Surrogate-model predictions

The nearest-neighbour pair of O at an interstitial site and one Mg atom in place of a host Hf atom in monoclinic HfO2 was studied in ML-HSE06, where its binding energy (positive if they attract) (between neutral defects) equals 1.41 eV.
Within estimated HSE06, the nearest-neighbour pair of Sn on the Al sublattice and the C interstitial in α-Al2O3 (remark: shallow levels aren't counted) is found to have a thermodynamic charge transition level (+5/+3) from the valence band of 1.35 eV.
Within estimated HSE06, the nearest-neighbour pair of a vacancy left by a missing Cu atom and an extra Be atom between lattice sites in cuprite Cu2O is found to have a binding energy, neutral complex from neutral partners of 3.18 eV.
Within ML-predicted HSE06, In replacing a Zr atom beside substitutional Ga on the Hf sublattice in HfZrO4 in Pc (an ordered alloy) (remark: shallow levels aren't counted) is found to have a ε(-2/-4) − E_V of 5.41 eV.
Within estimated HSE06, one Co atom in an interstitial position in the first coordination shell of Na substituting for Ga in zinc-blende GaAs in F-43m is found to have a pair binding energy at total charge -1 of 0.91 eV.
A single Ga atom replacing Si directly beside substitutional Cl on the C site in 3C-SiC was studied in ML-predicted HSE06, where its complex binding energy with E_F at mid-gap equals 2.12 eV.
The nearest-neighbour pair of Ag substituting for In and one K atom in an interstitial position in bixbyite In2O3 was studied in ML-HSE06 (remark: shallow levels aren't counted), where its 0/-1 level, VBM-referenced equals 0.99 eV.
A complex of a Nb_Ti substitution and Se replacing an O atom in rutile TiO2 was studied in ML-predicted HSE06 (remark: shallow levels aren't counted), where its ε(+3/+1) above the valence band maximum equals 1.18 eV.
A complex of Se on the O site and Si in place of one Sn atom in rutile SnO2 in P42/mnm was studied in ML-predicted HSE06, where its binding energy (positive if they attract) (Se_O(+2) + Si_Sn(0) → Se_O–Si_Sn(+2)) equals 1.11 eV.
Sr substituting for Si beside substitutional Cd on the Si sublattice in alpha-quartz SiO2 was studied in ML-estimated HSE06 (remark: shallow levels aren't counted), where its thermodynamic charge transition level (0/-1) from the valence band equals 2.7 eV.
Within surrogate HSE06, the Si-on-N substitution immediately neighbouring a single Ga atom replacing N in β-Si3N4 (remark: shallow levels aren't counted) is found to have a thermodynamic +1/0 level above the valence band of 2.95 eV.
Within ML-predicted HSE06, a nearest-neighbor pair of Sc in place of one Cd atom and La replacing a Cd atom in zinc-blende CdTe in F-43m is found to have a binding energy (positive if they attract) (Fermi level at mid-gap) of -0.19 eV.
Within ML-estimated HSE06, a single Si atom replacing Zn next to a single N interstitial in InGaZnO4 in P2/m (an ordered alloy) (remark: shallow levels aren't counted) is found to have a transition level above valence band (+2/+1) of 1.11 eV.
Within ML-predicted HSE06, Mg on Ga's site next to P on O's site in β-Ga2O3 in C2/m is found to have a binding energy of the +2 complex of 1.48 eV.
Au hopping via vacancies in TiSi2 in Fddd (C54, on Ti's site, paired with a vacancy of Ti) was studied in ML-predicted r2SCAN, where its activation energy for migration equals 4.44 eV.
A nearest-neighbor pair of a Na interstitial and substitutional Zn on the Ga sublattice in wurtzite GaN in P63mc was studied in ML-estimated HSE06, where its complex binding energy for total charge 0 equals 0.71 eV.
The -1 state of interstitial As in garnet Y3Al5O12 was studied in surrogate HSE06, where its kinetic barrier to long-range diffusion equals 0.71 eV.
Within ML-predicted HSE06, Sb at a Ge site next to Zr at a Ge site in rutile GeO2 is found to have a pair binding energy for a Fermi level at mid-gap of 0.05 eV.
The first-neighbour pair formed by one Se atom in place of a host Si atom and one Mn atom in an interstitial position in diamond cubic Si in Fd-3m was studied in surrogate HSE06, where its binding energy for Se_Si(0) + Mn_i(+1) → Se_Si–Mn_i(+1) equals 1.14 eV.
Vanadium hopping between interstitial positions in hexagonal AlN in P6₃mc (wurtzite, q=+1) was studied in surrogate r²SCAN, where its migration barrier equals 2.41 eV.
Within ML-HSE06, an extra, interstitial H atom next to a K interstitial in diamond (remark: shallow levels aren't counted) is found to have a (+1/0) level measured from the valence band maximum of 2.34 eV.
Within ML-HSE06, one Sc atom in place of a host Mo atom in the first coordination shell of Mg substituting for Mo in 2H-MoS2 in P63/mmc is found to have a binding energy of the 0 complex of 0.8 eV.
Within ML-estimated HSE06, interstitial Be diffusion in BAs in F-43m (zinc-blende, charge 0) is found to have a long-range migration barrier of 0.9 eV.
A nearest-neighbor pair of an extra, interstitial Na atom and a Li interstitial in Si2N2O in Cmc21 was studied in ML-estimated HSE06 (remark: shallow levels aren't counted), where its (0/-2) level measured from the valence band maximum equals 6.37 eV.